Ca3CeTh2N6 (space group C2/m, #12) | ML-DFT-r2SCAN | E_form -1.57 eV/atom
Y3Co2Si7 (space group P1, #1), (100)-oriented surface | ML-RPBE | RPBE adsorption energy of HCOO -2.63 eV
Ru2BrCl5 (space group Pmmn, #59) | ML-r2SCAN+rVV10 | predicted band-gap energy 0.09 eV
PdPb2 on CdZnTe2(001) | ML-DFT-r2SCAN | areal energy density of the interface 0.42 J m⁻²
Al(111) on YAlO3(001) (orthorhombic perovskite structure) | ML-r2SCAN+rVV10 with HSE06 band edges | electron Schottky barrier 2.86 eV
NaO6 (space group P6/mmm, #191) | ML-r2SCAN+rVV10, quasi-harmonic to first order | r2SCAN-calculated average linear thermal expansivity at room temperature 37.6 ×10⁻⁶ K⁻¹
cubic GaAs (100) deposited on cubic VN (100) | ML-r2SCAN+rVV10 (remark: this method failed a lab check) | work of separation 1.09 J m⁻²
Sc4Fe (space group P4/nbm), Fe and Sc on each other's sites, charge: 0 | ML-DFT-r2SCAN | E_f (close antisite pair) 1.94 eV
PdO2 (space group R-3m) | ML-r2SCAN+U and r2SCAN+U+rVV10 | total (electronic + ionic) dielectric constant 10.9
BaAl2O(BO3)2 (space group R32, #155), N replacing O | ML-DFT-HSE06 (remark: further charges may be stable) | trap level Et − Ev (0/1+) 0.88 eV
amorphous cobalt-niobium-hafnium-silicon (45 at.% Co, 23 at.% Nb, 8 at.% Hf and 24 at.% Si) | ML-DFT-r2SCAN (remark: a learned potential made the glass) | mass density (ρ) 8.54 g cm⁻³
amorphous arsenic-tellurium-sulfur (43 at.% As, 14 at.% Te and 43 at.% S) | ML-r2SCAN with HSE06's shift (remark: a learned potential made the glass; this method failed a lab check) | predicted optical band gap Eg from the Tauc plot 1.37 eV